Estimated by a model fitted to DFT

Crystal & Method & Remark & W_sep [J m-2] \\
\hline
tetragonal BaNb₄O₆(100)/tetragonal CaMoO₄(001) interface & surrogate r2SCAN+rVV10 & this method failed a lab check: work of separation & 1.7 \\
tetragonal Ta₄N₅(001)/monoclinic TaAs₂(201̄) interface & surrogate r2SCAN+rVV10 & - & 1.7 \\
Fm-3m Ir(110) on Fm-3m CsF(100) & surrogate r2SCAN+rVV10 & this method failed a lab check: work of separation & 0.7 \\
Pnma LaInO3(100) on F-43m AlAs(110) & surrogate r2SCAN+rVV10 & - & 1.9 \\
CsCl-type YbPd(110)/cubic CdF₂(111) interface & surrogate r2SCAN+rVV10 & this method failed a lab check: work of separation & 1.9 \\
cubic NdB₆(111)/rhombohedral NaBiO₃(0001) interface & surrogate r2SCAN+rVV10 & this method failed a lab check: work of separation & 2.9 \\
C49 ZrSi₂(021)/β-PbF₂(111) interface & surrogate r2SCAN+rVV10 & this method failed a lab check: work of separation & 0.8 \\
WC-type ZrTe(112̄0)/cubic AuZn(110) interface & surrogate r2SCAN+rVV10 & - & 1.6 \\